Approximate values from a learned model (not first-principles results).

We ran ML-HSE on the (11-1) surface of Rb2AsTe2 (C2/m) (from the bulk band edges) and found that its ionisation energy is 4.02 eV.

We ran ML-r²SCAN on the Ca₄N₂S (130) surface (#63) (from the bulk band edges) and found that its ionisation energy is 3.18 eV.

We ran ML-r²SCAN on a (110) slab of bodieite (Bi₂(SO₄)(TeO₃)₂) (from the bulk band edges) and found that its ionisation energy is 6.95 eV.

We ran ML-r²SCAN on the Y₂O₂S (0001) surface (#164) (from the bulk band edges) and found that its ionisation energy is 5.55 eV.